ML estimates (not first-principles results):

Cu$_3$Al(100)/MgTe$_2$O$_5$(010)
functional: ML-r²SCAN+rVV10 with HSE06 band edges
remark: this method failed a lab check
electron barrier: 1.57 eV

P4/mmm MnIr(110) on Pm-3m NaMgH3(110)
functional: ML-r²SCAN+rVV10 with HSE06 band edges
remark: this method failed a lab check
electron barrier: 1.13 eV

tetragonal YSi$_2$(001)/TlSbTe$_2$(11$\bar{2}$0)
functional: ML-r²SCAN+rVV10 with HSE06 band edges
remark: this method failed a lab check
electron barrier: -0.01 eV

MgCu$_2$(111)/SrGeTeO$_6$(0001)
functional: ML-r²SCAN+rVV10 with HSE06 band edges
remark: this method failed a lab check
electron barrier: 0.42 eV

NiAs(10$\bar{1}$0)/hexagonal CdS(10$\bar{1}$0)
functional: ML-r²SCAN+rVV10 with HSE06 band edges
remark: this method failed a lab check
electron barrier: 0.57 eV

Au(111)/Ba$_2$NF(10$\bar{1}$4)
functional: ML-r²SCAN+rVV10 with HSE06 band edges
remark: this method failed a lab check
electron barrier: 1.15 eV

TiSi$_2$(010) [Fddd]/PrOBr(001)
functional: ML-r²SCAN+rVV10 with HSE06 band edges
remark: this method failed a lab check; 4f levels left out
electron barrier: 1.53 eV

Zn(0001)/MgSb$_2$O$_6$(101)
functional: ML-r²SCAN+rVV10 with HSE06 band edges
remark: this method failed a lab check
electron barrier: 0.06 eV

Mo$_2$C(101)/InSe(0001) [P$\bar{6}$m2]
functional: ML-r²SCAN+rVV10 with HSE06 band edges
remark: this method failed a lab check
electron barrier: 0.52 eV

ScSi(001)/RbTmO$_2$(10$\bar{1}$4), fit 2
functional: ML-r²SCAN+rVV10 with HSE06 band edges
remark: this method failed a lab check; 4f levels left out
electron barrier: 1.21 eV

SmRh(100)/rhombohedral GeTe(11$\bar{2}$0), fit 2
functional: ML-r²SCAN+rVV10 with HSE06 band edges
remark: this method failed a lab check; 4f levels left out
electron barrier: 0.57 eV

Pm-3m CuAu3(111) on Pbcn AlTaO4(010)
functional: ML-r²SCAN+rVV10 with HSE06 band edges
remark: this method failed a lab check
electron barrier: 1.95 eV